Within ML-r2SCAN+rVV10 with HSE06 band edges, RuAl(110) on SiO2(0001) (quartz structure) is found to have an electron injection barrier of 2.49 eV.

Within ML-r2SCAN+rVV10 with HSE06 band edges, the Ta(110)/rock salt-type NaCl(001) interface is found to have an electron injection barrier of 2.13 eV.

the Sn(100)/Sr-terminated orthorhombic perovskite-type SrHfO$_3$(010) interface was studied in ML-r2SCAN+rVV10 with HSE06 band edges, where its electron injection barrier equals 2.17 eV.

Within ML-r2SCAN+rVV10 with HSE06 band edges, the Pt(111)/wurtzite-type ZnO(11$\bar{2}$0) interface is found to have an electron injection barrier of 0.63 eV.

Within ML-r2SCAN+rVV10 with HSE06 band edges, the Au(001)/wurtzite-type BeO(11$\bar{2}$0) interface is found to have an electron injection barrier of 5.59 eV.

Within ML-r2SCAN+rVV10 with HSE06 band edges, the V(110)/valentinite-type Sb$_2$O$_3$(100) interface is found to have an electron injection barrier of 1.00 eV.

Within ML-r2SCAN+rVV10 with HSE06 band edges, the Cu(001)/scheelite-type CaWO$_4$(001) interface is found to have an electron injection barrier of 1.06 eV.

the Rh(001)/valentinite-type Sb$_2$O$_3$(100) interface was studied in ML-r2SCAN+rVV10 with HSE06 band edges, where its electron injection barrier equals 1.60 eV.

the Zr(0001)/orthorhombic perovskite-type YAlO$_3$(100) interface was studied in ML-r2SCAN+rVV10 with HSE06 band edges, where its electron injection barrier equals 2.47 eV.

the Ba(110)/rock salt-type NaF(001) interface was studied in ML-r2SCAN+rVV10 with HSE06 band edges, where its electron injection barrier equals 1.44 eV.

the Pd(001)/ilmenite-type MgTiO$_3$(10$\bar{1}$4) interface was studied in ML-r2SCAN+rVV10 with HSE06 band edges, where its electron injection barrier equals 1.69 eV.

Within ML-r2SCAN+rVV10 with HSE06 band edges, the TiAl(101)/Al-terminated γ-LiAlO2-type LiAlO$_2$(101) interface is found to have an electron injection barrier of 2.57 eV.

the Pt(001)/fluorite-type BaF$_2$(111) interface was studied in ML-r2SCAN+rVV10 with HSE06 band edges, where its electron injection barrier equals 4.52 eV.

Within ML-r2SCAN+rVV10 with HSE06 band edges, Ag(001) on Ta3N5(011) (pseudobrookite structure) is found to have an electron injection barrier of 0.03 eV.

Within ML-r2SCAN+rVV10 with HSE06 band edges, Pd(111) on Zr-ended CaZrO3(010) (orthorhombic perovskite structure) is found to have an electron injection barrier of 2.94 eV.

Within ML-r2SCAN+rVV10 with HSE06 band edges, the Pt(001)/Ca-terminated orthorhombic perovskite-type CaZrO$_3$(010) interface is found to have an electron injection barrier of 2.54 eV.